| compound | symmetry | theory | remark | predicted smallest direct gap [eV] |
|---|---|---|---|---|
| CaB2S4 | #14 | ML-hybrid DFT (HSE06) | - | 3.92 |
| Fr2RbLaSe2S | #2 | ML-hybrid DFT (HSE06) | - | 3.05 |
| Ca2Bi2Se5 | #164 | ML-hybrid DFT (HSE06) | - | 1.49 |
| C8H18N10S2 | #121 | ML-r2SCAN+rVV10 | - | 3.76 |
| Fe2PuMoO8 | #2 | ML-hybrid DFT (HSE06) | - | 2.31 |
| Li3Sr2PaO6 | #12 | ML-hybrid DFT (HSE06) | - | 5.32 |
| ZnB12H12 | #9 | ML-hybrid DFT (HSE06) | - | 5.58 |
| Al2Se2S | #44 | ML-hybrid DFT (HSE06) | - | 3.18 |
| C15H13P3O3 | #2 | ML-r2SCAN+rVV10 | - | 3.75 |
| C8H16Cl2P2OPtS | #2 | ML-hybrid DFT (HSE06) | - | 4.17 |
| Zr2PS10 | P21212 | ML-r2SCAN+rVV10 | - | 1.57 |
| Mn8Nb2VO16 | Cmce | ML-r2SCAN+U | - | 1.25 |
| C12H12CdI2N2 | #15 | ML-r2SCAN+rVV10 | - | 2.69 |
| Mg9O8(OH)F | #1 | ML-HSE06+D3 | - | 6.50 |
| BaAl2O3(TeO3) | #31 | ML-DFT (r2SCAN) | - | 4.15 |
| LiAsPoO3F4 | C2 | ML-DFT (r2SCAN) | - | 4.05 |
| BaPt(SO4)2 | #12 | ML-hybrid DFT (HSE06) | - | 3.85 |
| BaCa4P8 | #12 | ML-hybrid DFT (HSE06) | - | 1.88 |
| Se10H7F3N2O2 | #4 | ML-hybrid DFT (HSE06) | - | 2.79 |
| Sr2SnO3 | Immm | ML-hybrid DFT (HSE06) | - | 2.19 |
| Li9Gd2MgNb3O16 | #9 | ML-hybrid DFT (HSE06) | - | 5.26 |
| Er2CaSi4O12 | #2 | ML-r2SCAN+U | 4f levels left out | 5.64 |
| MnHf(PO4)2 | #11 | ML-r2SCAN+U | - | 4.35 |
| Sr10ZnGa2SiAs12 | P-1 | ML-r2SCAN+rVV10 | - | 1.02 |
| Hf2SiSnO7 | I-42m | ML-DFT (r2SCAN) | - | 3.11 |
| La3MoSe6 | #141 | ML-HSE06+D3 | - | 1.10 |
| Mn7Cd7SiTe14Se3 | #63 | ML-HSE06+D3 | - | 1.49 |
| RbSmO2 | #166 | ML-hybrid DFT (HSE06) | 4f levels left out | 5.09 |
| Y3Ni2Mn3O12 | #148 | ML-DFT (r2SCAN) | - | 0.90 |
| Cs2Cd3Br8 | #12 | ML-hybrid DFT (HSE06) | - | 4.25 |
| LiCdBr4 | #2 | ML-hybrid DFT (HSE06) | - | 2.76 |
| NaPu3V2P3O18 | #14 | ML-hybrid DFT (HSE06) | - | 2.00 |